Estimated by a model fitted to DFT

We ran ML-estimated r²SCAN+rVV10 on an Ag2SiS3 (001) (P21/c)/BaSe (100) (Fm-3m) stack and found that its ideal work of separation (W_sep) is 0.74 J/m^2.
We ran ML-estimated r²SCAN+rVV10 on a Ru (10-10) (P63/mmc)/La2O3 (01-11) (P-3m1) stack (remark: this method failed a lab check: work of separation) and found that its ideal work of separation (W_sep) is 1.61 J/m^2.
We ran ML-estimated r²SCAN+rVV10 on a NdMg2 (111) (Fd-3m)/Tm (0001) (P63/mmc) stack and found that its ideal work of separation (W_sep) is 2.19 J/m^2.
When an YSi2 (10-11) (P6/mmm)/PbTiO3 (110) (Pm-3m) stack is calculated with ML-estimated r²SCAN+rVV10 (remark: this method failed a lab check: work of separation), the ideal work of separation (W_sep) is 1.72 J/m^2.
We ran ML-estimated r²SCAN+rVV10 on I41/a ZrGeO4(001) on I4/mmm Ca4Sb2O(001) and found that its ideal work of separation (W_sep) is 0.79 J/m^2.
When a Ta2Te3 (20-1) (C2/m)/W (110) (Pm-3n) stack is calculated with ML-estimated r²SCAN+rVV10, the ideal work of separation (W_sep) is 1.59 J/m^2.
When the Ti-terminated 211 MAX-type Ti2SC (0001)/CoAl (110) interface is calculated with ML-estimated r²SCAN+rVV10 (remark: this method has passed no lab check, and failed one on pairs that react), the separation work is 4.56 J/m^2.
When Fm-3m BaF2(110) on Fm-3m Cs2TeCl6(110) is calculated with ML-estimated r²SCAN+rVV10, the ideal work of separation (W_sep) is 0.16 J/m^2.
When a ZrGe (001) (Pnma)/Ti5Te4 (100) (I4/m) stack is calculated with ML-estimated r²SCAN+rVV10, the ideal work of separation (W_sep) is 1.05 J/m^2.
When a Co2MnSn (100) (Fm-3m)/NaTlO2 (10-14) (R-3m) stack is calculated with ML-estimated r²SCAN+rVV10 (remark: this method failed a lab check: work of separation), the ideal work of separation (W_sep) is 2.25 J/m^2.
We ran ML-estimated r²SCAN+rVV10 on a SrAgP (10-10) (P63/mmc)/BaZrO3 (100) (Pm-3m) stack and found that its ideal work of separation (W_sep) is 0.88 J/m^2.
When a Sn (100) (I41/amd)/ZrIr3 (111) (Pm-3m) stack is calculated with ML-estimated r²SCAN+rVV10, the ideal work of separation (W_sep) is 2.93 J/m^2.
When a Sr2ZnN2 (001) (I4/mmm)/BaMg2P2 (0001) (P-3m1) stack is calculated with ML-estimated r²SCAN+rVV10, the ideal work of separation (W_sep) is 1.27 J/m^2.
When I4/m Hf5Te4(110) on P63/mmc Tb(0001) is calculated with ML-estimated r²SCAN+rVV10, the ideal work of separation (W_sep) is 1.87 J/m^2.
We ran ML-estimated r²SCAN+rVV10 on a Xe (100) (Fm-3m)/Sc2Te3 (001) (Fddd) stack and found that its ideal work of separation (W_sep) is 0.17 J/m^2.
We ran ML-estimated r²SCAN+rVV10 on a Sc2C (0001) (P-3m1)/Mg2NF (001) (I41/amd) stack (remark: this method failed a lab check: work of separation) and found that its ideal work of separation (W_sep) is 1.41 J/m^2.